Calculated results with some random noise added

## 3C-SiC [F4̄3m, cubic], B–vacancy defect pair (B_C–Va_C)
approximate HSE results
E_bind for (B_C–Va_C)[−1] from B_C[−1] + Va_C[0] (> 0 is attractive): 0.24 eV

## rutile (TiO₂), Mg–Mg defect pair (Mg_Ti–Mg_Ti)
approximate HSE results
remark: sensitive to the host's soft mode; Mg_Ti–Mg_Ti(-4) may not be converged
E_bind for E_F = E_v + E_g/2 (> 0 is attractive): -0.19 eV

## monoclinic Ga₂O₃, Be–N defect pair (Be_Ga–N_O)
approximate HSE results
E_bind for (Be_Ga–N_O)[−2] from Be_Ga[−1] + N_O[−1] (> 0 is attractive): -0.82 eV

## AlN, Ge–Li defect pair (Ge_Al–Li_Al)
approximate HSE results
E_bind for neutral pair from neutral constituents (> 0 is attractive): 4.74 eV

## monoclinic ZrO₂ [P2₁/c, monoclinic], Mg–N defect pair (Mg_Zr–N_O)
approximate HSE results
remark: Mg_Zr–N_O(+5) has rearranged away from the named sites; Mg_Zr–N_O(+5) may not be converged
E_bind for (Mg_Zr–N_O)[+5] from Mg_Zr[0] + N_O[+5] (> 0 is attractive): 2.75 eV

## monoclinic HfO₂ [P2₁/c, monoclinic], F–La defect pair (F_O–La_Hf)
approximate HSE results
E_bind for (F_O–La_Hf)[+1] from F_O[+1] + La_Hf[0] (> 0 is attractive): 0.11 eV

## GaN, Al–F defect pair (Al_Ga–F_N)
approximate HSE results
E_bind for neutral pair from neutral constituents (> 0 is attractive): 0.4 eV

## alpha-quartz SiO2 [P3221], Sn on Si's site next to interstitial Na
approximate HSE results
E_bind for (Sn_Si–Naᵢ)[0] from Sn_Si[−1] + Naᵢ[+1] (> 0 is attractive): 1.02 eV

## alpha-Al2O3 [R-3c], Ca on Al's site next to interstitial H
approximate HSE results
E_bind for (Ca_Al–Hᵢ)[−2] from Ca_Al[−1] + Hᵢ[−1] (> 0 is attractive): -0.6 eV

## BN [F4̄3m, cubic], Be–C defect pair (Be_B–C_B)
approximate HSE results
E_bind for (Be_B–C_B)[−2] from Be_B[−1] + C_B[−1] (> 0 is attractive): -0.41 eV

## Si, Pt–vacancy defect pair (Pt_Si–Va_Si)
approximate HSE results
E_bind for neutral pair from neutral constituents (> 0 is attractive): 2.31 eV